{"compound": "Ta6O13(TeO3)2", "space_group": "P63/m", "method": "ML-r2SCAN+rVV10", "effective mass of electrons [m0]": 2.19}
{"compound": "AcCrSi2O7", "space_group": "C2/m", "method": "ML-r2SCAN, quasi-harmonic to first order", "mean linear thermal expansion coefficient at 300 K from r2SCAN [10⁻⁶/K]": 3.9}
{"compound": "a-IWO (In:W = 76:24)", "method": "ML-r2SCAN with HSE06's shift", "remark": "a learned potential made the glass; this method failed a lab check", "estimated Tauc band gap [eV]": 3.35}
{"compound": "Pd4CuGe", "space_group": "Cmmm", "method": "ML-r2SCAN", "estimated bandgap [eV]": 0.00}
{"compound": "NpV2TeO8", "space_group": "Imm2", "method": "ML-r2SCAN", "estimated bandgap [eV]": 0.25}
{"compound": "largely disordered PbTi on top of HfSiO4", "method": "ML-r2SCAN", "remark": "a learned potential made the glass", "unrelaxed W_sep [J/m2]": 0.93}
{"compound": "a-(B0.73Al0.27)2O3", "method": "ML-r2SCAN", "remark": "a learned potential made the glass", "static relative permittivity": 4.36}
{"compound": "Sc3Au4Ga2(131) slab", "space_group": "C2/m, #12", "method": "an ML model of the study of adsorption in HSE06 (starting from r2SCAN+rVV10's structures)", "ΔE_O* (HSE06) [eV]": -1.77}